Machine-learning estimates, not calculations

P-3m1 ZrTe2(0001) on Fd-3m Fe3O4(111)
functional: estimated r2SCAN+rVV10
interfacial work of separation: 0.86 J/m^2